Task: estimate the ML-r2SCAN meta-GGA result for La3Ga5 (space group No. 63).
Answer: reflectance at 550 nm 52.6 %

Task: estimate the ML-r2SCAN+rVV10 result for BaAgTe2 (space group No. 129).
Answer: reflectance at 550 nm 18.8 %

Task: estimate the ML-r2SCAN meta-GGA result for MnCr2N3 (space group No. 64).
Answer: reflectance at 550 nm 41.1 %

Q: What does ML-r2SCAN meta-GGA give for Ga3F2 (space group I4/mmm)?
A: The reflectance at 550 nm is 62.9 %.

Q: What does ML-r2SCAN meta-GGA give for Ca5MgAg2 (space group I4/mcm)?
A: The reflectance at 550 nm is 76.6 %.

Q: What does ML-r2SCAN meta-GGA give for PdPtBe4B4 (space group No. 47)?
A: The reflectance at 550 nm is 44.1 %.

Q: What does ML-r2SCAN meta-GGA give for YGa3NiSbRu4 (space group No. 25)?
A: The reflectance at 550 nm is 50.4 %.

Task: estimate the ML-r2SCAN meta-GGA result for Ta4AuC2Bi (space group P-6m2).
Answer: reflectance at 550 nm 53.8 %

Q: What does ML-r2SCAN meta-GGA give for Pt3Zn (space group I4/mmm)?
A: The reflectance at 550 nm is 66.6 %.

Task: estimate the ML-r2SCAN meta-GGA result for Ho4Co3Pd (space group No. 187).
Answer: reflectance at 550 nm 55.5 %

Q: What does ML-r2SCAN meta-GGA give for Ba2Ni2Ga2B (space group C2/m)?
A: The reflectance at 550 nm is 45.0 %.

Q: What does ML-r2SCAN meta-GGA give for Ti5Ru6P (space group Immm)?
A: The reflectance at 550 nm is 57.8 %.

Q: What does ML-r2SCAN meta-GGA give for Sr2Ti6NbAl3Pd3 (space group P63mc)?
A: The reflectance at 550 nm is 54.6 %.

Task: estimate the ML-r2SCAN+rVV10 result for BaSrRh2In2 (space group No. 99).
Answer: reflectance at 550 nm 52.2 %

Task: estimate the ML-r2SCAN meta-GGA result for Ti8Mn5V6FeMo (space group Cmme).
Answer: reflectance at 550 nm 54.2 %

Task: estimate the ML-r2SCAN meta-GGA result for Sr4Bi3ScO12 (space group Im-3m).
Answer: reflectance at 550 nm 16.8 %